Output of a DFT surrogate for materials that may not exist (not simulated directly).

According to ML-r²SCAN, Ti3Pt2C2 (space group R-3m) has a ratio of bulk modulus to shear modulus of 2.20.
According to ML-r2SCAN+U, ZrCr2(SeO3)4 (space group Pc) has a CB1–CB2 separation within the CBM spin channel of 0.03 eV.
According to ML-r²SCAN, ZrRuScIn (space group F-43m) has a stiffness matrix element C12 of 114 GPa.
According to ML-r²SCAN, Cr5NiSi2 (space group P-4m2) has an imaginary dielectric function ε_2 (interband only) at 1.25 eV of 36.4.
According to ML-HSE06, antimony(V) sulfide (space group C2/c) has a n of 2.85.
According to ML-r2SCAN+rVV10, Ba2AuBi3 (space group Pmm2) has an imaginary part of the dielectric function at 633 nm of 15.3.
At the ML-r2SCAN+U and HSE06 level, Ni3TeS6 (space group R3) shows a largest shear piezoelectric strain coefficient of 4.5 pC/N.
At the ML-r2SCAN with spin–orbit coupling level, NaB6Ga6N12H30I (space group R-3) shows an energy separation of the spin-split conduction bands of 0.0 meV.
At the ML-r2SCAN+rVV10 level, FeCo (110) deposited on WP2 (111) shows a d_min (film–substrate) of 2.19 Å.
At the ML-r2SCAN+rVV10 and r2SCAN level, GaAlSb2 (space group I-42d) shows an electron polaron effective mass of 0.194 m_0.
According to ML-r²SCAN, BaSrCaWO6 (space group P-1) has a r²SCAN bandgap excluding SOC of 3.47 eV.
According to ML-HSE06 with spin–orbit coupling, Ge/In0.125Ga0.875As0.5625P0.4375 on Si(001) has an estimated band gap of Ge of 0.518 eV.
At the ML-r²SCAN level, ZrNb18Fe21Au2 (space group R-3m) shows a DOS at the Fermi level of 0.82 per eV per atom.
At the ML-r2SCAN+rVV10 level, Ag2Al2Te3S (space group C2) (T/K = 300) shows a constant-volume heat capacity of 1.39 MJ/(m³ K).
According to ML-r²SCAN, CaPtPdGa2 (space group Imm2) has an imaginary dielectric function ε_2 (interband only) at 0.5 eV of 70.
At the ML-HSE06 level, Ta2FeNiSn2 (space group I-42d) shows an estimated minimum direct band gap of 1.26 eV.